ML-r²SCAN gives Ru and Ti on each other's sites in TiTa6Ru2 (C2/m) (charge: 0) a defect formation energy E_form of a closely spaced antisite pair of 0.74 eV.

ML-HSE06 with spin–orbit coupling gives the InₓAl₁₋ₓP (x = 0.6875)/In₀.₀₆₂₅Ga₀.₉₃₇₅As₀.₈₇₅P₀.₁₂₅ heterojunction, pseudomorphic on InAs(001) (remark: this method failed a lab check) a valence band offset (In₀.₆₈₇₅Al₀.₃₁₂₅P relative to In₀.₀₆₂₅Ga₀.₉₃₇₅As₀.₈₇₅P₀.₁₂₅) of -0.57 eV.

ML-r²SCAN+rVV10 predicts that RaSiO3 (P2/m) has a ΔHf of -3.23 eV atom⁻¹.

ML-HSE06 gives GaTlPa₁₄S₃₈ (P1̄) an estimated bandgap energy of 1.72 eV.

ML-r²SCANh gives Sr7PtSn8O24 (P4mm) (remark: without LO-TO splitting) a highest phonon wavenumber at q = 0 (without LO–TO splitting) of 806 cm^-1.

ML-r²SCAN predicts that Al₅Zn₅Sc₂ (Pmmm) has a ΔHf of -0.29 eV atom⁻¹.

ML-HSE06 gives SnAlLiO₄ (Imma) a ΔHf of -2.31 eV atom⁻¹.

ML-HSE06 with spin–orbit coupling gives the In₀.₁₈₇₅Al₀.₁₈₇₅Ga₀.₆₂₅As/Si₁₋ₓGeₓ (x = 0.90625) heterojunction, pseudomorphic on MgS₀.₃₇₅Se₀.₆₂₅(001) (remark: this method failed a lab check) a valence band offset (In₀.₁₈₇₅Al₀.₁₈₇₅Ga₀.₆₂₅As relative to Si₀.₀₉₃₇₅Ge₀.₉₀₆₂₅) of -0.65 eV.